# Neural-network predictions (not first-principles results)

Task: estimate the ML-DFT-PBEsol result for MgLa (#221).
Answer: electrical resistivity at 300 K 53 uOhm cm

Q: What does ML-DFT-r2SCAN give for Na5Ca2P (#166)?
A: The electrical resistivity at 300 K is 7.7 uOhm cm.

Q: What does ML-PBEsol+SOC give for PtV3 (#221)?
A: The electrical resistivity at 300 K is 69 uOhm cm.

Q: What does ML-DFT-r2SCAN give for Hf8AlZn3Ge3Sb (P-3m1)?
A: The electrical resistivity at 300 K is 49 uOhm cm.

Q: What does ML-DFT-PBEsol give for Fe8Ru (#139)?
A: The electrical resistivity at 300 K is 15.6 uOhm cm.

Task: estimate the ML-DFT-r2SCAN result for LaYZr2N2 (#129).
Answer: electrical resistivity at 300 K 37.3 uOhm cm

Task: estimate the ML-DFT-r2SCAN result for Sr2La3Cr2Ti2N10 (#139).
Answer: electrical resistivity at 300 K 88 uOhm cm

Task: estimate the ML-DFT-r2SCAN result for ZnCu3Pd18Pt2 (#123).
Answer: electrical resistivity at 300 K 14.5 uOhm cm

Q: What does ML-DFT-r2SCAN give for Sc3TaAsS4 (#189)?
A: The electrical resistivity at 300 K is 72 uOhm cm.

Task: estimate the ML-DFT-r2SCAN result for CrN2 (chromium dinitride) (#36).
Answer: electrical resistivity at 300 K 28.7 uOhm cm

Q: What does ML-DFT-r2SCAN give for Na5Ca2As (#164)?
A: The electrical resistivity at 300 K is 8.1 uOhm cm.

Q: What does ML-DFT-r2SCAN give for Y3Pd2Au (#65)?
A: The electrical resistivity at 300 K is 17.2 uOhm cm.

Q: What does ML-PBEsol+SOC give for YPtAg (#2)?
A: The electrical resistivity at 300 K is 24.3 uOhm cm.

Task: estimate the ML-DFT-r2SCAN result for Zr2SBr2 (#187).
Answer: electrical resistivity at 300 K 68 uOhm cm

Task: estimate the ML-DFT-r2SCAN result for LaMg2Ni2 (C2/m).
Answer: electrical resistivity at 300 K 28.3 uOhm cm

Q: What does ML-DFT-PBEsol give for NiC (Pnma)?
A: The electrical resistivity at 300 K is 19.0 uOhm cm.

Task: estimate the ML-DFT-r2SCAN result for UOs2Si2 (#139).
Answer: electrical resistivity at 300 K 33.5 uOhm cm

Q: What does ML-DFT-r2SCAN give for La14Hf4Zr7TlS22 (P42/n)?
A: The electrical resistivity at 300 K is 75 uOhm cm.

Q: What does ML-DFT-PBEsol give for Y6N5 (#12)?
A: The electrical resistivity at 300 K is 23.1 uOhm cm.

Task: estimate the ML-DFT-r2SCAN result for Sm2Pd2Pb (P4/mbm).
Answer: electrical resistivity at 300 K 32.2 uOhm cm

Q: What does ML-DFT-r2SCAN give for Hf2CS (#194)?
A: The electrical resistivity at 300 K is 15.0 uOhm cm.

Task: estimate the ML-DFT-r2SCAN result for NbPd2Al (#225).
Answer: electrical resistivity at 300 K 92 uOhm cm

Task: estimate the ML-DFT-r2SCAN result for CaNiAl5 (P4/mmm).
Answer: electrical resistivity at 300 K 10.2 uOhm cm

Task: estimate the ML-DFT-r2SCAN result for Hf3Zr3Ga2Rh6 (#6).
Answer: electrical resistivity at 300 K 72 uOhm cm